Surrogate-model predictions

At the surrogate hybrid DFT (HSE06) level, lutetium incorporated on the zinc sublattice next to a lithium interstitial (Lu_Zn–Li_i) in zinc-blende SeZn shows a pair binding energy (positive means attraction) for (Lu_Zn–Li_i)^• formed from Lu_Zn^• + Li_i^• + e⁻ of -0.31 eV.

According to surrogate hybrid DFT (HSE06), carbon incorporated on the selenium sublattice next to magnesium incorporated on the tungsten sublattice (CSe–MgW) in 2H-Se2W [P63/mmc] has a pair binding energy (positive means attraction) for neutral pair from neutral constituents of 0.98 eV.

At the ML-hybrid DFT (HSE06) level, interstitial bromine diffusion in wurtzite BeO (-1 charge state) shows a migration barrier of 1.89 eV.

At the ML-estimated hybrid DFT (HSE06) level, silicon incorporated on the hafnium sublattice next to a nitrogen interstitial (Si_Hf–N_i) in ordered Hf0.5Zr0.5O2 [Pc] (atomically ordered alloy) shows a pair binding energy (positive means attraction) for (Si_Hf–N_i)′ formed from Si_Hf^× + N_i′ of 1.06 eV.

At the ML-hybrid DFT (HSE06) level, tin incorporated on the aluminum sublattice next to a hydrogen interstitial (Sn_Al–H_i) in θ-Al2O3 [C2/m] shows a pair binding energy (positive means attraction) for (Sn_Al–H_i)′′ formed from Sn_Al′ + H_i′ of -0.05 eV.

At the surrogate DFT (r2SCAN) level, interstitial barium diffusion in diamond-cubic Ge (+2 charge state) shows a migration barrier of 1.34 eV.

According to ML-estimated hybrid DFT (HSE06), Mg on Ga's site next to Zr on Ga's site in wurtzite GaN [P63mc] has a pair binding energy (positive means attraction) for EF at midgap of 0.54 eV.

According to ML-predicted hybrid DFT (HSE06), chlorine incorporated on the oxygen sublattice next to a hydrogen interstitial (Cl_O–H_i) in cubic In2O3 has a pair binding energy (positive means attraction) for (Cl_O–H_i)^•• formed from Cl_O^• + H_i^• of -0.31 eV.

At the surrogate hybrid DFT (HSE06) level, magnesium incorporated on the silicon sublattice next to nitrogen incorporated on the oxygen sublattice (MgSi–NO) in hafnon (HfO4Si) (remark: shallow levels aren't counted) shows a donor ionization energy (0/+) of 5.1 eV.

At the ML-predicted DFT (r2SCAN) level, Cd migration by the vacancy mechanism in InP [F-43m] (zinc-blende, on In's site, paired with a vacancy of In, charge -4) shows a migration barrier of 1.76 eV.

At the estimated hybrid DFT (HSE06) level, interstitial zirconium diffusion in cuprite Cu2O (+4 charge state) shows a migration barrier of 1.11 eV.

According to ML-predicted hybrid DFT (HSE06), nitrogen incorporated on the oxygen sublattice next to phosphorus incorporated on the hafnium sublattice (NO–PHf) in baddeleyite-type HfO2 (remark: shallow levels aren't counted) has a trap level Et − Ev (4+/5+) of 0.7 eV.

At the ML-predicted hybrid DFT (HSE06) level, Mn on La's site next to Sc on La's site in hexagonal La2O3 [P-3m1] (remark: shallow levels aren't counted) shows an acceptor ionization energy (-/0) of 2.57 eV.

At the surrogate hybrid DFT (HSE06) level, arsenic incorporated on the nitrogen sublattice next to scandium incorporated on the aluminum sublattice (AsN–ScAl) in wurtzite AlN (remark: shallow levels aren't counted) shows a donor ionization energy (0/+) of 4.14 eV.

At the estimated hybrid DFT (HSE06) level, interstitial aluminum diffusion in ordered crystalline GaInO4Zn (+1 charge state) shows a migration barrier of 1.13 eV.

According to estimated hybrid DFT (HSE06), H on Si's site next to Mg on Si's site in 4H-SiC [P63mc] (remark: shallow levels aren't counted) has an acceptor ionization energy (-/0) of 0.65 eV.